These calculated values have been blurred a little, so none is exact.

Applied to F on O's site next to F on O's site in cubic Y2O3 (Ia-3), approximate PBE0 gives the binding energy E_b ((F_O-F_O)[1-] from F_O[1-] + F_O[0], isolated defects minus complex) as 0.16 eV.
The short answer is that the approximate HSE binding energy E_b (Fermi energy at the conduction band edge, isolated defects minus complex) for Mg on Hf's site next to interstitial H in HfO2 (Pca21) is about -0.26 eV.
When a defect pair of a F interstitial defect and substitutional N on the O site in c-In2O3 (remark: N_O–F_i(+3) can rearrange into a lower defect; N_O–F_i(+3) is lower with its parts further apart; N_O–F_i can rearrange into a lower defect; F_i can rearrange into a lower defect) is treated with approximate PBE0, the binding energy E_b ((N_O-F_i)[3+] from N_O[4+] + F_i[1-], isolated defects minus complex) is 0.86 eV.
System: Mg on Cu's site next to Zn on Cu's site in Cu2O (Pn-3m) (remark: the host may rearrange around Mg_Cu–Zn_Cu(0)); functional: approximate HSE; binding energy E_b (Fermi energy at mid-gap, isolated defects minus complex): about 0.4 eV.
For a defect pair of a H interstitial defect and substitutional P on the N site in wurtzite GaN, the binding energy E_b ((P_N-H_i)[1+] from P_N[0] + H_i[1+], isolated defects minus complex) expected from approximate r²SCAN is about 0.0 eV.
Within the approximate HSE approximation, the binding energy E_b (Fermi energy at mid-gap, isolated defects minus complex) for B on C's site next to S on C's site in 4H-SiC (P63mc) takes the value about 0.9 eV.
Within the approximate HSE approximation, the binding energy E_b (Fermi level at the host's own trapped hole's level, isolated defects minus complex) for a defect pair of substitutional Mg on the Zr site and substitutional Ga on the Zr site in m-ZrO2 (remark: the host may rearrange around Ga_Zr–Mg_Zr(0); the host may rearrange around Ga_Zr(+2); the host may rearrange around Mg_Zr(+2)) takes the value 0.29 eV.
The approximate r²SCAN data give the binding energy E_b ((Zn_Ga-Zn_Ga)[2-] from Zn_Ga[1-] + Zn_Ga[1-], isolated defects minus complex) for a defect pair of substitutional Zn on the Ga site and substitutional Zn on the Ga site in CuAu-I ordered In0.5Ga0.5As (P-4m2, alloy with ordered site occupancy) as about -0.31 eV.
Estimated binding energy E_b ((Hf_In-v_O)[1+] from Hf_In[1+] + v_O[0], isolated defects minus complex) for a defect pair of a missing O atom and substitutional Hf on the In site in monoclinic indium gallium zinc oxide (InGaZnO4) (P2/m, alloy with ordered site occupancy) (approximate r²SCAN): about -0.07 eV.
The binding energy E_b ((Mg_Zn-Si_Ga)[1+] from Mg_Zn[0] + Si_Ga[1+], isolated defects minus complex) obtained with approximate r²SCAN for a defect pair of substitutional Si on the Ga site and substitutional Mg on the Zn site in monoclinic indium gallium zinc oxide (InGaZnO4) (P2/m, alloy with ordered site occupancy) is about 0.41 eV.
